Crystal, Symmetry, Functional, Result
Nb2Ge, I4/mmm, "ML-r2SCAN, quasi-harmonic to first order", mean linear thermal expansion at 300 K by r2SCAN 7.1 10⁻⁶/K
RbIBr4, I4/mcm, ML-r2SCAN+rVV10, electron effective mass 0.97 electron masses